Estimates, from a fitted model

For each compound: ML-estimated atomic volume Ω [Å³/atom]; ML-estimated heat conductivity [W/(m K)]; ML-estimated enthalpy of formation ΔH_f [eV/atom]
BaLaSn2S6, 24.2, 0.71, -1.43
CsTlCl4 (I41/a), 34.0, 0.62, -1.36
CuH3BrN2O4 (P2_1/c), 12.01, 1.51, -0.35
AgAl2Se3I (I-4), 27.1, 0.62, -0.85
CdMo6O14, 11.66, 4.02, -1.96
Cs2CaO4, 20.2, 1.01, -1.73
Ca4SmSi3SbSe13 (P2_1/c), 26.0, 0.64, -1.32
La6Se4ClN3, 24.5, 1.69, -2.16
TbCo9Sn4, 14.71, 7.3, -0.17
RbLi2Fe2Al3O9, 12.64, 4.10, -2.58
CoH4C5Br2N (P2_1/c), 14.44, 2.02, -0.12
As10K10Se36Zr3, 28.8, 0.69, -0.70
HfSiPd0.5Ni0.5, 15.36, 5.3, -0.94
YSi5 (P6/mmm), 19.02, 16.0, -0.18
Gd3ZnBi5, 28.1, 8.1, -0.75
Ba4Ge6Ru7, 21.9, 2.44, -0.45
RbAlF3, 15.82, 2.87, -3.16
K2B12Se8I12O17, 23.6, 1.75, -1.38
La2Zn5Si, 20.6, 9.7, -0.50
Ag1.14Bi0.86FS3Sr, 21.8, 0.57, -1.31
Cs2GeAs2, 36.5, 0.98, -0.51
Ba17Yb16Mn8Pt4O57 (I4/m), 14.53, 1.96, -2.94
Ho2Ni2Se, 19.27, 10.4, -0.97
AgH4C4N2Cl2, 13.01, 1.23, -0.05
RbEr2AgS4, 24.0, 1.40, -1.83
ScH3C2O5, 11.15, 2.68, -1.65
Ba2PIO4, 20.4, 1.77, -2.99
Sr2ZnRh3F18, 13.25, 1.24, -2.42
Li2CS2O6, 13.28, 2.04, -1.64
PrRuO4, 12.71, 3.47, -2.27
Zn13Cu4, 13.81, 140, -0.12
Na2Ga3LiSe6, 24.4, 1.49, -1.04